Estimates for ideal, clean interfaces

## I4/mmm ZrAl3(101) on Pm-3m YZn(100)
ML-r2SCAN+rVV10 results
work of separation: 2.8 J/m²

## ScB<sub>12</sub> (111) [Fm-3m]/KNdTe<sub>2</sub> (0001) [R-3m]
ML-r2SCAN+rVV10 results
remark: this method failed a lab check: work of separation
work of separation: 0.64 J/m²